Machine-learning estimates for known or invented materials (not calculations):

Calculations on barium bismuth platinum oxide (BaBi2PtO6) in Cmmm with ML-DFT-r2SCAN yield a stiffness matrix element C11 of 192 GPa.
Calculations on Ir2Sc2Ga intermetallic in P4/mbm with ML-DFT-r2SCAN yield a λ at the reflectance dip of 467 nm.
With ML-r2SCAN+U, we obtain for lead tungsten fluoride (PbW3F9) in P21/m a B/G ratio of 2.70.
With ML-DFT-r2SCAN, we obtain for Ni15BBi4 in P4/mmm a Fermi velocity vF (rms) of 2.41 ×10⁵ m/s.